Surrogate-model predictions

Calculations on P4/mmm Ba₂Nb₅O₉(001)/I4₁/amd Sn(110) with ML-estimated r2SCAN+rVV10 yield a work of separation of 1.03 J/m².

Calculations on R3̄m PtCoO₂(0001)/Fm3̄m ScB₁₂(110) with ML-estimated r2SCAN+rVV10 yield a work of separation of 5.52 J/m².

With ML-estimated r2SCAN+rVV10, we obtain for P6/mmm TaB2(0001) on Pnma ZrGe(010) a work of separation of 3.89 J/m².

Calculations on Pm3̄m YMg(100)/I4/mmm TiGa₃(101) with ML-estimated r2SCAN+rVV10 yield a work of separation of 2.81 J/m².

Calculations on Fm3̄m HoAs(100)/Pnma CaZrO₃(010) with ML-estimated r2SCAN+rVV10 (remark: this method failed a lab check: work of separation) yield a work of separation of 1.77 J/m².

Calculations on Pnma BaCO₃(001)/P6₃/mmc LiO(0001) with ML-estimated r2SCAN+rVV10 yield a work of separation of 1.41 J/m².

Calculations on I4/mmm ZrAl₃(001)/Fm3̄m LiI(100) with ML-estimated r2SCAN+rVV10 (remark: this method failed a lab check: work of separation) yield a work of separation of 0.29 J/m².

With ML-estimated r2SCAN+rVV10, we obtain for Pm3̄m HfRu(110)/I4₁/amd Sn(110) a work of separation of 2.57 J/m².

Calculations on Fm3̄m CaTe(100)/Fm3̄m KCl(100) with ML-estimated r2SCAN+rVV10 yield a work of separation of 0.53 J/m².

With ML-estimated r2SCAN+rVV10, we obtain for P2₁/m MoTe₂(001)/Fm3̄m Ni(100) a work of separation of 1.7 J/m².

Calculations on P6₃/mmc ZrNi₃(101̄1)/P6̄2m SrP(101̄0) with ML-estimated r2SCAN+rVV10 (remark: this method failed a lab check: work of separation) yield a work of separation of 2.71 J/m².

With ML-estimated r2SCAN+rVV10, we obtain for Im3̄m V(100)/R3̄ CrCl₃(0001) (remark: this method failed a lab check: work of separation) a work of separation of 0.73 J/m².